Machine-learning estimates, not calculations

ML-estimated HSE run on wurtzite GaN (P63mc), interstitial C next to interstitial N finished: pairing energy ((C_i-N_i)^{+3} from C_i^{+2} + N_i^{+1}, energy cost of separating the pair) = 0.6 eV
surrogate HSE run on ZnO, oxygen-site tellurium paired with an oxygen vacancy (remark: shallow levels aren't counted) finished: E_c − ε(0/+2) = 0.9 eV
ML-estimated HSE run on monoclinic ZrO2 (P21/c, No. 14), zirconium-site manganese paired with antisite zirconium on the oxygen sublattice (remark: shallow levels aren't counted) finished: ε(+3/+4) − E_v = 2.2 eV
ML-HSE run on bixbyite In2O3 (Ia-3), Mo on In's site next to P on O's site (remark: shallow levels aren't counted) finished: ε(+7/+8) − E_v = 0.66 eV
surrogate HSE run on tetragonal SrTiO3 (I4/mcm), S on O's site next to Zr on Sr's site finished: pairing energy (neutral defects, energy cost of separating the pair) = 0.28 eV
ML-predicted HSE run on zinc-blende SiGe (F-43m, No. 216), germanium-site scandium paired with an interstitial hydrogen atom, ordered alloy structure finished: pairing energy ((Sc_Ge-H_i)^{0} from Sc_Ge^{-1} + H_i^{+1}, energy cost of separating the pair) = 0.9 eV
ML-HSE run on MgO, interstitial chromium atom paired with an interstitial copper atom finished: pairing energy ((Cr_i-Cu_i)^{+4} from Cr_i^{+2} + Cu_i^{+2}, energy cost of separating the pair) = -1.09 eV
ML-HSE run on tungstenite (WS2) (P63/mmc, No. 194), sulfur-site oxygen paired with an interstitial oxygen atom finished: pairing energy ((O_S-O_i)^{-2} from O_S^{0} + O_i^{-2}, energy cost of separating the pair) = 0.5 eV
surrogate r²SCAN run on SiO2 (P3221), Cu migration by the interstitial mechanism, α-quartz, charge -1 finished: migration barrier = 0.23 eV
estimated HSE run on HfZrO4 (Pc, No. 7), hafnium-site iron paired with an interstitial hydrogen atom, ordered alloy structure finished: pairing energy ((Fe_Hf-H_i)^{-1} from Fe_Hf^{-2} + H_i^{+1}, energy cost of separating the pair) = 0.88 eV
ML-HSE run on InP, phosphorus-site chlorine paired with phosphorus-site nitrogen finished: pairing energy ((Cl_P-N_P)^{0} from Cl_P^{0} + N_P^{0}, energy cost of separating the pair) = 0.27 eV
ML-predicted HSE run on AlN (P63mc), S migration by the interstitial mechanism, wurtzite, charge +2 finished: migration barrier = 1.74 eV
ML-predicted HSE run on SiC (P63mc, No. 186), migration of the N_Si–V_Si pair, 4H, triply negative finished: migration barrier = 5.7 eV
surrogate HSE run on diamond cubic Si (Fd-3m), interstitial Cu next to interstitial Cu finished: pairing energy ((Cu_i-Cu_i)^{0} from Cu_i^{0} + Cu_i^{0}, energy cost of separating the pair) = 0.63 eV
ML-HSE run on ZnSe (F-43m), C migration by the vacancy mechanism, zinc-blende, on Se's site, paired with a vacancy of Se, charge 0 finished: migration barrier = 1.99 eV
surrogate HSE run on HfO2 (P21/c, No. 14), migration of the P_O–V_O pair, monoclinic, singly positive finished: migration barrier = 2.63 eV
ML-estimated HSE run on CuAu-I ordered InGaAs2 (P-4m2, No. 115), indium-site lithium paired with gallium-site tin, ordered alloy structure (remark: shallow levels aren't counted) finished: E_c − ε(-1/0) = 0.63 eV
ML-HSE run on α-quartz GeO2 (P3121), Cu on Ge's site next to Y on Ge's site finished: pairing energy ((Cu_Ge-Y_Ge)^{-2} from Cu_Ge^{-1} + Y_Ge^{-1}, energy cost of separating the pair) = 0.31 eV
estimated r²SCAN run on Cu2O (Pn-3m, No. 224), vanadium hopping between interstitial positions, cuprite, net charge 0 finished: migration barrier = 0.67 eV
ML-predicted r²SCAN run on GaSb, migration of the Ti_Ga–V_Ga pair, doubly negative finished: migration barrier = 1.78 eV
ML-predicted r²SCAN run on Ga2O3 (C2/m, No. 12), palladium hopping between interstitial positions, β-phase, triply positive finished: migration barrier = 0.87 eV
ML-HSE run on CdTe, tellurium-site carbon paired with an interstitial manganese atom finished: pairing energy ((C_Te-Mn_i)^{+1} from C_Te^{0} + Mn_i^{+1}, energy cost of separating the pair) = 1.4 eV
ML-predicted r²SCAN run on HfSiO4 (I41/amd), N migration by the interstitial mechanism, zircon-type, charge -1 finished: migration barrier = 1.14 eV
estimated HSE run on α-Al2O3 (R-3c, No. 167), aluminum-site boron paired with aluminum-site zirconium (remark: shallow levels aren't counted) finished: ε(-2/-1) − E_v = 7.14 eV
ML-estimated HSE run on BN (F-43m), C on N's site next to Ga on B's site finished: pairing energy ((C_N-Ga_B)^{-1} from C_N^{-1} + Ga_B^{0}, energy cost of separating the pair) = -0.31 eV
ML-HSE run on α-SnO, tin-site boron paired with an interstitial fluorine atom (remark: shallow levels aren't counted) finished: ε(0/+1) − E_v = 0.06 eV
estimated HSE run on rutile SnO2 (P42/mnm), F on O's site next to Na on Sn's site (remark: shallow levels aren't counted) finished: ε(-1/0) − E_v = 0.93 eV
surrogate r²SCAN run on Sc2O3 (Ia-3), As migration by the interstitial mechanism, bixbyite, charge -1 finished: migration barrier = 1.27 eV
ML-HSE run on beta-Si3N4, silicon-site carbon paired with silicon-site antimony (remark: shallow levels aren't counted) finished: ε(-5/-3) − E_v = 5.78 eV
estimated r²SCAN run on BeO (P63mc), Ta migration by the interstitial mechanism, wurtzite, charge +5 finished: migration barrier = 3.41 eV
ML-HSE run on anatase TiO2 (I41/amd, No. 141), titanium-site aluminum paired with titanium-site indium finished: pairing energy ((Al_Ti-In_Ti)^{+1} from Al_Ti^{0} + In_Ti^{+1}, energy cost of separating the pair) = 0.69 eV
ML-HSE run on C (Fd-3m, No. 227), hafnium at a substitutional site paired with a carbon vacancy (remark: shallow levels aren't counted) finished: E_c − ε(-1/0) = 3.2 eV